Machine-learning estimates, not calculations

When a Be substitutional on Hf adjacent to a W substitutional on Hf in m-HfO2 is calculated with estimated HSE06 (remark: shallow levels aren't counted), the (2+/0) CTL above the VBM is 0.95 eV.